Nb<sub>5</sub>Ga<sub>2</sub>Sb in I4/mcm, (213) slab / an ML model of the study of adsorption in HSE06+D4 (starting from r²SCAN's structures) / adsorption energy of O by HSE06+D4 -2.96 eV
Sc<sub>2</sub>Si<sub>3</sub>O<sub>7</sub>S<sub>2</sub> in P2<sub>1</sub>/m, (001) slab / ML-r²SCAN / surface energy 0.40 J/m²
dilithium cuprate in C2/m, (001) slab, from the bulk band edges / ML-HSE / ionization energy 4.17 eV
Sn<sub>2</sub>Ge<sub>3</sub>PIr<sub>3</sub> in P2<sub>1</sub>/c / ML-HSE / estimated band gap 0.00 eV